Estimates only: a machine-learned model predicted what each named method would give, and no value below is a calculation or measurement. Some random noise has been added.

Estimated bulk-to-interface segregation energy for one Ti atom in an interstitial position at an interface site in the YAs/Si(001) stack (remark: an idealized interface) (ML-estimated r2SCAN): about -0.7 eV.
The value we adopt for the ML-estimated r2SCAN relaxed separation energy per unit area of Pd(111) on Pt-ended delafossite-type PtCoO2(0001) with O at a coverage of 0.86 ML trapped beneath the film (remark: not checked against measurements) is 2.51 J/m2.
Method: ML-estimated r2SCAN+rVV10; property: work of separation (relaxed, with the impurity staying on whichever surface gives the lower energy); structure: Sb(0001) bonded to Mo-ended cubic perovskite-type SrMoO3(001) with a sheet density of 1.0e15 C atoms per cm² in between (remark: this method has passed no lab check, and failed one on pairs that react); value: 1.3 J/m².
Result for the Ru(0001)/B-type pentoxide-type Ta2O5(100) boundary decorated with 11.2 atoms of H per square nanometre (remark: this method failed a lab check: a work of adhesion's change between two substrates), ML-estimated r2SCAN+rVV10 level, relaxed separation work: 0.3 J/m².
Using ML-estimated r2SCAN+rVV10, we find that the relaxed work of separation (impurity left on the energetically preferred surface) for the CuPd(110)/GeO2(110) (rutile structure) boundary decorated with F at 13.1 atoms per nm² (remark: this method failed a lab check: a work of adhesion's change between two substrates) is 1.3 J/m2.
In ML-estimated HSE06, the pair binding energy (neutral charge states, negative if unbound) associated with a single Au atom replacing C as a nearest neighbour of Fe at an interstitial site in C (Fd-3m) is 4.68 eV.
For a system consisting of the Bi(0001)/Mo-ended SrMoO3(001) (cubic perovskite structure) boundary decorated with P at a dose of 1.1e15 cm^-2 (remark: not checked against measurements), the ML-estimated r2SCAN interfacial work of separation is about 0.2 J/m2.
The value we adopt for the ML-estimated HSE06 binding energy (drop in energy from two distant neutral defects to one neutral pair) of the Se_O substitutional defect with the C_Sr substitutional defect as its nearest neighbour in tetragonal SrTiO3 is 1.3 eV.
The short answer is that the ML-estimated HSE06 binding energy (drop in energy from two distant neutral defects to one neutral pair) for the Cu_i defect directly beside Pd on the Ge sublattice in SiGe is 1.7 eV.
The ML-estimated HSE06 prediction for the interstitial trapping energy of an interstitial B atom attached to the SiV complex in germanium (remark: all defects neutral) is 5.9 eV.
For the interstitial detachment energy (cost of moving the added interstitial far from the cluster, all species neutral) of a cluster of two Te substituted next to a vacancy in germanium after capturing Na at an interstitial site, ML-estimated HSE06 yields 1.43 eV.
